Machine-learning estimates, not calculations

ML-r²SCAN run on 3C-SiC in No. 216, N_i migration, q=+3 finished: migration barrier = 2.51 eV